These calculated values have been blurred a little, so none is exact

Within approximate DFT-HSE06, Ti on Hf's site next to Y on Hf's site in HfO2 (Pca21) is found to have a transition level ε(1-/2-) measured down from the CBM of 2.69 eV.
Within approximate DFT-HSE06, the gallium-phosphorus pair (Ga(Si)–P(C)) in 4H-silicon carbide is found to have an Eb (positive if bound) for neutral pair from neutral constituents of 3.76 eV.
Within approximate DFT-HSE06, the fluorine-lanthanum pair (F(O)–La(Al)) in α-aluminum oxide is found to have a transition level ε(1+/1-) measured from the VBM of 6.89 eV.